Surrogate-model predictions

formula  symmetry  system  method  remark  result
monoclinic HfO2  -  Se at a site normally held by O adjacent to N on the O sublattice  ML-predicted HSE06  shallow levels aren't counted  energy of the +7/+5 transition below the conduction band bottom 5.03 eV
zinc-blende BN  -  Mn_B substitution paired with a vacant nitrogen site  estimated HSE06  -  stabilization energy of the pair in Mn_B(-1) + v_N(-1) → Mn_B–v_N(-2) 3.85 eV
SiC  P63mc  In(i) [+1], 4H  ML-predicted r2SCAN  -  migration enthalpy 2.24 eV
β-Ga2O3  -  Cd interstitial, q = +2  estimated HSE06  -  migration barrier 0.63 eV
fluorite CaF2  -  V_F vacancy next to a Cu_i interstitial  estimated HSE06  shallow levels aren't counted  position of the +2/+1 level above the VBM 6.38 eV
A-La2O3  -  Hf substituting for La and one C atom in place of a host La atom side by side  ML-HSE06  -  binding energy for all-neutral constituents 2.34 eV
bulk 2H-WS2  -  Ga on W's site next to Sc on W's site  surrogate HSE06  shallow levels aren't counted  thermodynamic -2/-3 level above the valence band 1.17 eV
Y2O3  Ia-3  S_O–V_O pair, q = 0, bixbyite  ML-r2SCAN  -  migration barrier 2.66 eV
InGaZnO4  P2/m  Ba on the In sublattice as a nearest neighbour of La at a site normally held by Ga, an ordered alloy  ML-predicted HSE06  -  binding energy (positive if they attract) (Fermi level at mid-gap) 0.1 eV
Sc2O3  Ia-3  Co migration by the interstitial mechanism, bixbyite, charge 0  surrogate HSE06  -  migration barrier 0.86 eV
diamond cubic Si  -  C on Si's site next to interstitial Si  surrogate HSE06  shallow levels aren't counted  thermodynamic +2/0 level above the valence band 0.34 eV
ZnTe  F-43m  mobile interstitial Mo [0], zinc-blende  estimated r2SCAN  -  migration barrier 1.03 eV
α-Al2O3  R-3c  Sc_Al-Se_O complex  ML-HSE06  shallow levels aren't counted  +4/+3 level, VBM-referenced 0.31 eV
sinoite (Si2N2O)  -  As occupying one O site in the first coordination shell of C occupying one N site  ML-predicted HSE06  shallow levels aren't counted  ε(+3/+2) − E_V 0.04 eV
HfSiO4  -  interstitially diffusing Sb in charge state +5, zircon-type  ML-predicted HSE06  -  migration barrier 1.85 eV
zinc-blende InP  F-43m  complex of As in place of one In atom and interstitial Li  ML-estimated HSE06  -  binding energy for all-neutral constituents 0.38 eV
diamond-cubic Ge  Fd-3m  O at a site normally held by Ge directly beside Si substituting for Ge  ML-estimated HSE06  shallow levels aren't counted  -1/-2 level relative to the VBM 0.71 eV
zinc-blende GaP  -  Se in place of one P atom next to the P vacancy  ML-estimated HSE06  shallow levels aren't counted  transition level for +2/0 relative to the VBM 0.79 eV
ZrSiO4  I41/amd  La in place of one Zr atom beside substitutional Ca on the Zr sublattice  ML-predicted HSE06  shallow levels aren't counted  +1/0 charge-state transition energy above the VBM 0.17 eV
wurtzite ZnO  P63mc  Al at a Zn site paired with a Be atom at an interstitial site  surrogate HSE06  -  binding energy (positive if they attract) (Al_Zn(+1) + Be_i(+2) + 2 e⁻ → Al_Zn–Be_i(+1)) -0.94 eV
hexagonal GaN  -  In_Ga-Mo_Ga complex  estimated HSE06  shallow levels aren't counted  transition level above valence band (+2/+1) 1.54 eV
β-Si3N4  -  nearest-neighbor pair of interstitial C and substitutional Zr on the Si sublattice  ML-HSE06  shallow levels aren't counted  ε(-1/-2) above the valence band maximum 3.66 eV
wurtzite AlN  P63mc  interstitial Cr and N on the Al sublattice on neighbouring sites  surrogate HSE06  -  binding energy (positive if they attract) (N_Al(-3) + Cr_i(0) → N_Al–Cr_i(-3)) 4.11 eV
rhombohedral perovskite LaAlO3  -  O vacancy next to Zr occupying one Al site  estimated HSE06  -  binding energy (positive if they attract) (Zr_Al(+1) + v_O(0) + e⁻ → Zr_Al–v_O(0)) 0.27 eV